These notes report only estimates from a machine-learned model of what the named methods would give, not calculations or measurements. Some random noise has been added.

For the binding energy for neutral defects (positive = bound) for the tungsten–iron complex (W$_\text{i}$–Fe$_\text{Ge}$) in Ge, the ML-estimated HSE06 value is about 2.85 eV.
Entry for a pair made of a Ti interstitial defect and a substitutional Si atom in α-germanium: ML-estimated HSE06 binding energy of the complex for neutral defects (positive means attraction) = about 0.3 eV.
What does ML-estimated HSE06 give for the pairing energy (neutral defects, energy cost of separating the pair) of Nb on Si's site next to interstitial Ta in zinc-blende SiGe (F-43m, an ordered alloy)? 2.0 eV.
ML-estimated HSE06 trap binding energy (last interstitial only, all species neutral, positive if trapped) for diamond cubic silicon containing the Nb_i defect attached to a cluster of two As substituted next to a vacancy: 2.54 eV.
Within the ML-estimated HSE06 approximation, the binding energy (positive if they attract) (between neutral defects) for Ba on Ge's site next to interstitial C in diamond-cubic Ge (Fd-3m) takes the value about 1.8 eV.
[ML-estimated HSE06] The binding energy E$_{b}$ for neutral defects (energy cost of separating the pair) for the complex formed by a Sn dopant on a Ge site and a Mg dopant on a Si site in zinc-blende Si$_{0.5}$Ge$_{0.5}$ (modeled as an ordered alloy) is 0.0 eV.
What does ML-estimated HSE06 give for the binding energy E$_{b}$ (neutral defects, energy released on pairing) of a pair made of a substitutional Ni atom and a substitutional Ga atom (Ni$_{Si}$–Ga$_{Si}$) in elemental silicon-I? 0.50 eV.
The entry for a defect pair of an interstitial chromium atom and silicon-site cobalt in zinc-blende Si0.5Ge0.5 (an ordered alloy) records the ML-estimated HSE06 pairing energy (neutral defects, positive = bound) as 2.4 eV.
In the case of a complex of the hydrogen interstitial and the sulfur interstitial in Ge (germanium), the complex binding energy for neutral pair from neutral constituents (energy cost of separating the pair) from ML-estimated HSE06 is 0.3 eV.
If you need the total association energy (energy released when the vacancy and all dopants come together, all species neutral) for the vacancy-dopant cluster SnSb2V in Si, ML-estimated HSE06 gives 3.8 eV.
Turning to Ag on Si's site next to Co on Si's site in diamond cubic Si (Fd-3m), the ML-estimated HSE06 binding energy (> 0 is attractive) for neutral defects amounts to 0.29 eV.
[ML-estimated HSE06] The incremental binding energy (separate cluster and interstitial minus the combined complex, all neutral) for a vacancy decorated with four B on adjacent substitutional sites in diamond-cubic Ge (Fd$\bar{3}$m, #227) after capturing a single Cu interstitial is about 2.6 eV.
The table lists the ML-estimated HSE06 stepwise interstitial binding energy for a vacancy decorated with three Sn on adjacent substitutional sites in diamond cubic silicon (#227) with a single Mo interstitial attached (remark: all defects neutral) as about 2.1 eV.
For a vacancy of Ge next to interstitial Ru in diamond-cubic Ge (Fd-3m), ML-estimated HSE06 gives the binding energy (positive if they attract) (between neutral defects) as 3.2 eV.
Note on Ca at the Ge position paired with Zr at the Si position in zinc-blende SiGe (chemically ordered alloy): pair binding energy for neutral defects (positive means attraction) with ML-estimated HSE06 is 2.15 eV.
